Q: What does ML-r²SCAN+rVV10 with HSE06 band edges give for Sb$_{\mathrm{Te}}$ in BaTe (Fm$\bar{3}$m) (at the allowed chemical potentials that minimize its formation energy) (remark: further charges may be stable)?
A: The ΔH$_{f}$ (E$_{F}$ = E$_{VBM}$ + E$_{g}$/2) is 0.78 eV.